Estimated by a model fitted to DFT

ML-r²SCAN+rVV10 run on Zr (0001) deposited on HfSiO4 (100) (zircon type) (remark: this method failed a lab check: a work of adhesion's change between two substrates) finished: interface separation energy = 1.73 J/m2
ML-r²SCAN+rVV10 run on Ni (001) deposited on Na2O (110) (antifluorite type) (remark: this method failed a lab check: a work of adhesion's change between two substrates) finished: interface separation energy = 1.41 J/m2
ML-r²SCAN+rVV10 run on Fm-3m Rb2PbCl6(110) on Fm-3m Li2Se(110) finished: work of separation per unit area = 0.7 J/m2
ML-r²SCAN+rVV10 run on P4/mmm PdHg (110) grown on Pm-3m NdZn (111) finished: work of separation per unit area = 2.55 J/m2
ML-r²SCAN+rVV10 run on Pnnm CuSe2 (001) grown on R-3m YOF (0001) (remark: this method failed a lab check: work of separation) finished: work of separation per unit area = 0.27 J/m2
ML-r²SCAN+rVV10 run on I4/m Ti4O5 (100) grown on I41/amd YSi2 (103) finished: work of separation per unit area = 1.9 J/m2
ML-r²SCAN+rVV10 run on P4/nmm TaMoN (001) grown on Pnma YF3 (010) (remark: this method failed a lab check: work of separation) finished: work of separation per unit area = 0.58 J/m2
ML-r²SCAN+rVV10 run on P6/mmm YB2 (10-10) grown on Fd-3m LiGa (111) finished: work of separation per unit area = 2.97 J/m2
ML-r²SCAN+rVV10 run on Pm-3n Cr3Si(100) on F-43m ZnTe(100) (remark: this method failed a lab check: work of separation) finished: work of separation per unit area = 1.98 J/m2
ML-r²SCAN+rVV10 run on Pnma Co2Si (100) grown on Pm-3m MgAu (110) finished: work of separation per unit area = 2.79 J/m2
ML-r²SCAN+rVV10 run on Immm Li2PdO2 (011) grown on 4H SiC (10-10) finished: work of separation per unit area = 1.85 J/m2
ML-r²SCAN+rVV10 run on Zn (0001) deposited on V2C (111) (ζ-Fe2N type) (remark: this method has passed no lab check, and failed one on pairs that react) finished: interface separation energy = 2.69 J/m2
ML-r²SCAN+rVV10 run on Pm-3m VIr3 (111) grown on Pm-3m TmIn3 (111) finished: work of separation per unit area = 3.46 J/m2
ML-r²SCAN+rVV10 run on Fm-3m Yb (111) grown on Pm-3m ScAl3 (111) finished: work of separation per unit area = 1.96 J/m2
ML-r²SCAN+rVV10 run on P63/mmc Ti3SiC2 (0001) grown on Fm-3m TiN (100) finished: work of separation per unit area = 2.99 J/m2
ML-r²SCAN+rVV10 run on Fm-3m Al (110) grown on F-43m ZnS (100) (remark: this method failed a lab check: work of separation) finished: work of separation per unit area = 0.99 J/m2
ML-r²SCAN+rVV10 run on I-42d CuInS2(110) on Pnma YScO3(100) finished: work of separation per unit area = 1.18 J/m2
ML-r²SCAN+rVV10 run on Pm-3m HfIr3 (100) grown on Pm-3n Cr3Si (100) finished: work of separation per unit area = 5.45 J/m2
ML-r²SCAN+rVV10 run on Fm-3m Pt(100) on C2/c Y2MoO6(100) (remark: this method failed a lab check: work of separation) finished: work of separation per unit area = 1.66 J/m2
ML-r²SCAN+rVV10 run on P4/nmm ZrSiSe (001) grown on I-42d CuInSe2 (101) (remark: this method failed a lab check: work of separation) finished: work of separation per unit area = 0.23 J/m2
ML-r²SCAN+rVV10 run on Fd-3m LuIr2(111) on P4/mmm NbRu(101) finished: work of separation per unit area = 5.05 J/m2
ML-r²SCAN+rVV10 run on Pnna GeAsSe(001) on Pm-3m K3AuO(100) finished: work of separation per unit area = 0.48 J/m2
ML-r²SCAN+rVV10 run on Cmcm HfSi2 (001) grown on R-3m BaTiF6 (11-20) (remark: this method failed a lab check: work of separation) finished: work of separation per unit area = 0.61 J/m2
ML-r²SCAN+rVV10 run on Pm-3m KZnF3 (100) grown on Pm-3m SrZrO3 (100) finished: work of separation per unit area = 2.35 J/m2
ML-r²SCAN+rVV10 run on Pm-3m TmTl (100) grown on Fm-3m Co (111) finished: work of separation per unit area = 3.37 J/m2
ML-r²SCAN+rVV10 run on C2/m Pt3Si (10-1) grown on Pbam Bi2Al4O9 (010) (remark: this method failed a lab check: work of separation) finished: work of separation per unit area = 1.13 J/m2
ML-r²SCAN+rVV10 run on C2/m CuAl (001) grown on Pm-3m SrTl (111) finished: work of separation per unit area = 1.94 J/m2
ML-r²SCAN+rVV10 run on Im-3m Fe(100) on F-43m CdS(100) (remark: this method failed a lab check: work of separation) finished: work of separation per unit area = 1.94 J/m2
ML-r²SCAN+rVV10 run on Fm-3m HfN (100) grown on P42/nmc ZrO2 (100) (remark: this method failed a lab check: work of separation) finished: work of separation per unit area = 1.84 J/m2
ML-r²SCAN+rVV10 run on Mo(110) on Al-ended Ti2AlN(0001) (211 MAX structure) (remark: this method has passed no lab check, and failed one on pairs that react) finished: interface separation energy = 4.63 J/m2
ML-r²SCAN+rVV10 run on Pm-3m YAg(111) on R-3m SrCN2(11-20) (remark: this method failed a lab check: work of separation) finished: work of separation per unit area = 1.12 J/m2
ML-r²SCAN+rVV10 run on P63/mmc MoTe2 (0001) grown on R-3m SrNiF6 (11-20) finished: work of separation per unit area = 0.6 J/m2